Estimates for ideal, clean interfaces

When the SrO (100) [Fm-3m]/SrCl2 (111) [Fm-3m] interface is calculated with ML-predicted r2SCAN+rVV10, the work of separation per unit area is 0.26 J/m2.

When the CaCO3 (10-11) [R-3c]/RbLuSe2 (10-14) [R-3m] interface is calculated with ML-predicted r2SCAN+rVV10, the work of separation per unit area is 0.65 J/m2.

We ran ML-predicted r2SCAN+rVV10 on the C (111) [Fd-3m]/Si3N4 (0001) [P63/m] interface and found that its work of separation per unit area is 5 J/m2.

We ran ML-predicted r2SCAN+rVV10 on the ZrSi (001) [Cmcm]/Sr4As2O (001) [I4/mmm] interface (remark: this method failed a lab check: work of separation) and found that its work of separation per unit area is 1.21 J/m2.

We ran ML-predicted r2SCAN+rVV10 on the TaIr3 (111) [Pm-3m]/Nb6C5 (11-1) [C2/m] interface and found that its work of separation per unit area is 3.89 J/m2.

When Pb(001) on TiO2(101) (rutile structure) is calculated with ML-predicted r2SCAN+rVV10 (remark: this method failed a lab check: a work of adhesion's change between two substrates), the interface separation energy is 0.47 J/m2.

When P63/mmc NbSe2(0001) on R-3m Y2C(10-14) is calculated with ML-predicted r2SCAN+rVV10, the work of separation per unit area is 1.98 J/m2.

We ran ML-predicted r2SCAN+rVV10 on the MgAl2Se4 (0001) [R-3m]/Ba2NF (0001) [R-3m] interface and found that its work of separation per unit area is 0.45 J/m2.

We ran ML-predicted r2SCAN+rVV10 on the Ti6Ge5 (011) [Ibam]/TiSi (001) [Pnma] interface and found that its work of separation per unit area is 2.96 J/m2.

We ran ML-predicted r2SCAN+rVV10 on the Nb (110) [Im-3m]/InTe (110) [Fm-3m] interface and found that its work of separation per unit area is 2.29 J/m2.

When the TiAl (001) [P4/mmm]/CaHCl (001) [P4/nmm] interface is calculated with ML-predicted r2SCAN+rVV10 (remark: this method failed a lab check: work of separation), the work of separation per unit area is 0.53 J/m2.

When the PdHg (101) [P4/mmm]/BaTe (100) [Fm-3m] interface is calculated with ML-predicted r2SCAN+rVV10 (remark: this method failed a lab check: work of separation), the work of separation per unit area is 0.87 J/m2.

When the VB (001) [Cmcm]/Ni2Ge (101) [Pnma] interface is calculated with ML-predicted r2SCAN+rVV10, the work of separation per unit area is 4.62 J/m2.

When the Sb (0001) [R-3m]/MoB2 (10-14) [R-3m] interface is calculated with ML-predicted r2SCAN+rVV10, the work of separation per unit area is 1.2 J/m2.

We ran ML-predicted r2SCAN+rVV10 on the VB2 (10-12) [P6/mmm]/CoO (100) [Fm-3m] interface (remark: this method failed a lab check: work of separation) and found that its work of separation per unit area is 2.53 J/m2.

We ran ML-predicted r2SCAN+rVV10 on the WN (0001) [P-6m2]/ScNiBi (110) [F-43m] interface (remark: this method failed a lab check: work of separation) and found that its work of separation per unit area is 3.37 J/m2.